Machine-learning estimates, not calculations

ferroelectric orthorhombic hafnium(IV) oxide, $\mathrm{F_{O}}$-$\mathrm{Li_{Hf}}$ by estimated HSE -> binding energy (positive if they attract) (F_O(+1) + Li_Hf(+1) → F_O–Li_Hf(+2)) 0.52 eV
antiferrodistortive strontium titanium trioxide, $\mathrm{I_{O}}$-$\mathrm{Ti_{i}}$ by ML-estimated HSE -> binding energy (positive if they attract) (I_O(+1) + Ti_i(+3) → I_O–Ti_i(+4)) -0.23 eV
diamond-cubic germanium (Fd$\bar{3}$m), diffusion of the $\mathrm{Hf_{Ge}}$-$\mathrm{V_{Ge}}$ complex, charge state +2 by surrogate r²SCAN -> migration barrier 1.75 eV
β-gallium sesquioxide, $\mathrm{Ag_{Ga}}$-$\mathrm{Zn_{Ga}}$ by ML-estimated HSE -> binding energy (positive if they attract) (Ag_Ga(0) + Zn_Ga(0) → Ag_Ga–Zn_Ga(0)) 0.53 eV
monoclinic ZrO2 (P21/c), Ti on Zr's site next to Zn on Zr's site by ML-estimated HSE -> binding energy (positive if they attract) (Ti_Zr(+2) + Zn_Zr(+1) → Ti_Zr–Zn_Zr(+3)) 0.12 eV
quartz (silicon(IV) oxide) (P3$_2$21), $\mathrm{Se_{O}}$-$\mathrm{Fe_{i}}$ by ML-HSE -> binding energy (positive if they attract) (Se_O(0) + Fe_i(+1) → Se_O–Fe_i(+1)) 0.28 eV
wurtzite gallium mononitride, $\mathrm{O_{N}}$-$\mathrm{Cr_{i}}$ by ML-estimated HSE (remark: shallow levels aren't counted) -> transition level below conduction band (+2/+1) 1.27 eV
4H-carborundum (P6$_3$mc), diffusion of the $\mathrm{K_{C}}$-$\mathrm{V_{C}}$ complex, charge state +1 by ML-estimated r²SCAN -> migration barrier 4.15 eV
α-aluminum(III) oxide, $\mathrm{Li_{Al}}$-$\mathrm{P_{O}}$ by ML-estimated HSE -> binding energy (positive if they attract) (between neutral defects) 4.67 eV
diamond (carbon), $\mathrm{P_{C}}$-$\mathrm{H_{i}}$ by ML-HSE -> binding energy (positive if they attract) (between neutral defects) 2.38 eV
β-trisilicon tetranitride (P6$_3$/m), $\mathrm{In_{Si}}$-$\mathrm{Sc_{Si}}$ by surrogate HSE -> binding energy (positive if they attract) (In_Si(+1) + Sc_Si(0) → In_Si–Sc_Si(+1)) 0.42 eV
2H-moly disulfide (P6$_3$/mmc), $\mathrm{Cu_{Mo}}$-$\mathrm{P_{Mo}}$ by ML-predicted HSE (remark: shallow levels aren't counted) -> transition level above valence band (0/-1) 0.26 eV
zinc-blende GaAs (F-43m), F on As's site next to a vacancy of As by ML-predicted HSE (remark: shallow levels aren't counted) -> transition level below conduction band (0/-1) 0.4 eV
h-boron nitride (P6$_3$/mmc), $\mathrm{Hf_{B}}$-$\mathrm{Re_{B}}$ by ML-HSE -> binding energy (positive if they attract) (Hf_B(0) + Re_B(0) → Hf_B–Re_B(0)) 1.7 eV
red copper oxide (Cu$_2$O) (Pn$\bar{3}$m), $\mathrm{Hf_{Cu}}$-$\mathrm{K_{Cu}}$ by estimated HSE (remark: shallow levels aren't counted) -> transition level above valence band (+1/0) 1.73 eV
GaSb (F-43m), Ca migration by the interstitial mechanism, zinc-blende, charge +2 by ML-predicted r²SCAN -> migration barrier 1.25 eV
bixbyite diindium trioxide (Ia$\bar{3}$), $\mathrm{Mg_{In}}$-$\mathrm{P_{O}}$ by ML-estimated HSE -> binding energy (positive if they attract) (Mg_In(-1) + P_O(+1) → Mg_In–P_O(0)) 0.9 eV
rutile tin(IV) oxide (P4$_2$/mnm), $\mathrm{S_{i}}$ diffusion, charge state -2 by estimated r²SCAN -> migration barrier 0.55 eV
wurtzite beryllium monoxide, $\mathrm{Mo_{Be}}$-$\mathrm{H_{i}}$ by ML-predicted HSE -> binding energy (positive if they attract) (Mo_Be(-2) + H_i(-1) → Mo_Be–H_i(-3)) 0.14 eV
zinc-blende SiGe (F$\bar{4}$3m), $\mathrm{Co_{i}}$-$\mathrm{Li_{i}}$, ordered alloy by ML-predicted HSE -> binding energy (positive if they attract) (between neutral defects) 0.25 eV
zircon-type hafnium(IV) silicate, $\mathrm{Ga_{Hf}}$-$\mathrm{Mg_{Hf}}$ by ML-predicted HSE -> binding energy (positive if they attract) (Fermi level at the valence band's top) 0.35 eV
sinoite (disilicon dinitride oxide), $\mathrm{Cd_{Si}}$-$\mathrm{N_{Si}}$ by ML-predicted HSE -> binding energy (positive if they attract) (Fermi level at the valence band's top) 0.87 eV
elemental silicon-I, $\mathrm{C_{i}}$-$\mathrm{Ni_{i}}$ by ML-predicted HSE (remark: shallow levels aren't counted) -> transition level above valence band (+1/0) 0.18 eV
hafnium zirconate (HfZrO$_4$) (Pc), $\mathrm{N_{O}}$-$\mathrm{Y_{Zr}}$, ordered alloy by ML-HSE -> binding energy (positive if they attract) (N_O(-1) + Y_Zr(-1) → N_O–Y_Zr(-2)) -0.38 eV
wurtzite aluminium nitride (P6$_3$mc), $\mathrm{Mn_{i}}$ diffusion, charge state 0 by estimated HSE -> migration barrier 1.24 eV
CuAu-I ordered InGaAs$_2$, $\mathrm{Re_{Ga}}$-$\mathrm{Ta_{Ga}}$, ordered alloy by ML-estimated HSE -> binding energy (positive if they attract) (Re_Ga(0) + Ta_Ga(0) → Re_Ga–Ta_Ga(0)) 0.3 eV
sphalerite zinc monoselenide, $\mathrm{Na_{Zn}}$-$\mathrm{V_{Zn}}$ by ML-HSE -> binding energy (positive if they attract) (between neutral defects) 0.87 eV